| Formula | Symmetry | Method | CBM effective mass [m_0] |
|---|---|---|---|
| H₆O₂ZrF₆ | #15 | ML-r2SCAN+rVV10 | 17 |
| C₂₆H₂₄Cl₂CoN₄O₈ | #2 | ML-r2SCAN+rVV10 | 9 |
| Ta₂SbO₆F | #74 | ML-HSE06 with spin-orbit coupling where it matters, over all directions | 0.7 |
| AuPaRb₂Cl₇ | #166 | ML-r2SCAN+rVV10 | 10 |
| Na₆Si₂O₇ | #4 | ML-r2SCAN meta-GGA | 0.5 |
| Ce₄N₂Se₃ | #62 | ML-r2SCAN meta-GGA | 1.9 |
| As₆P₄O₁₅ | #5 | ML-r2SCAN meta-GGA | 2.2 |
| WMnZnRuO₆ | #64 | ML-r2SCAN+U | 3 |
| C₆PF₁₅ | #148 | ML-r2SCAN meta-GGA | 5 |
| UCuRbSe₃ | #63 | ML-r2SCAN+rVV10 | 3 |
| MgNa₂SiO₄ | #143 | ML-HSE06 with spin-orbit coupling where it matters, over all directions | 0.5 |
| Cr₃NaSe₃ | #176 | ML-r2SCAN meta-GGA | 0.9 |
| CdBeK₄SiSbP₃ | #24 | ML-r2SCAN meta-GGA | 0.6 |
| Rh₂Ag₂TeO₆ | #12 | ML-r2SCAN meta-GGA | 0.9 |
| BeHgS₂ | #122 | ML-r2SCAN+rVV10, without spin-orbit coupling, over all directions | 0.25 |
| Zn₄Al₂Be₆Te₁₃ | #62 | ML-r2SCAN+rVV10 | 0.5 |